Rough figures, taken from calculations and perturbed at random

approximate HSE06 run on α-quartz SiO₂ (space group P3₂21), substitutional N impurity at the O site (N_O) finished: transition level above valence band (0/-1) = 3.78 eV
approximate HSE06 run on monoclinic HfO2 (space group P21/c), In on Hf's site next to Si on Hf's site (remark: some electrons of In_Hf–Si_Hf(-2) may be the host's own; some electrons of In_Hf–Si_Hf(-3) may be the host's own) finished: transition level above valence band (-2/-3) = 5.1 eV
approximate HSE06 run on tungstenite (WS₂) (space group P6₃/mmc), tungsten divacancy (V_W–V_W) (remark: the host may rearrange around v_W–v_W(-1)) finished: transition level above valence band (0/-1) = 0.48 eV
approximate HSE06 run on wurtzite AlN, Li-S pair (Li_Al–S_N) finished: transition level above valence band (+2/+1) = -0.2 eV
approximate HSE06 run on HfZrO₄ (space group Pc), Si-Ta pair (Si_Hf–Ta_Hf), ordered alloy phase finished: transition level above valence band (+1/-1) = 4.89 eV
approximate HSE06 run on MgO (space group Fm3̄m), Al-vacancy pair (Al_Mg–V_O) finished: transition level above valence band (+3/+2) = 2.21 eV
approximate HSE06 run on diamond cubic Si (space group Fd3̄m), B-Ni pair (B_Si–Niᵢ) finished: transition level above valence band (0/-1) = 0.57 eV
approximate HSE06 run on m-ZrO₂, N-Ta pair (N_O–Ta_Zr) (remark: N_O–Ta_Zr(+6) may not be converged) finished: transition level above valence band (+6/+5) = 0.48 eV
approximate HSE06 run on rhombohedral LaAlO₃ (space group R3̄c), Hf-Mg pair (Hf_Al–Mg_Al) finished: transition level above valence band (+2/+1) = 0.54 eV
approximate HSE06 run on cubic ZnSe, Al-Cl pair (Al_Zn–Cl_Se) (remark: the host may rearrange around Al_Zn–Cl_Se(0)) finished: transition level above valence band (+2/0) = 2.05 eV
approximate HSE06 run on rutile (TiO₂), Al-F pair (Al_Ti–F_O) (remark: sensitive to the host's soft mode) finished: transition level above valence band (+1/0) = 0.36 eV
approximate HSE06 run on HfSiO₄ (space group I4₁/amd), B-Ti pair (B_Si–Ti_Hf) (remark: the host may rearrange around B_Si–Ti_Hf(+1)) finished: transition level above valence band (+1/0) = 1.03 eV
approximate HSE06 run on h-BN (space group P6₃/mmc), B-C pair (B_N–C_N) (remark: B_N–C_N(-3) may not be converged) finished: transition level above valence band (-2/-3) = 5.64 eV
approximate HSE06 run on α-Al2O3 (space group R-3c), Cl on O's site next to Zr on Al's site finished: transition level above valence band (+1/0) = 6.8 eV
approximate HSE06 run on wurtzite GaN (space group P63mc), Ge on Ga's site next to Sn on Ga's site (remark: at or just beyond a band edge in HSE06) finished: transition level above valence band (+2/0) = 3.06 eV
approximate HSE06 run on 4H-SiC, Al-Be pair (Al_Si–Be_Si) finished: transition level above valence band (0/-1) = -0.11 eV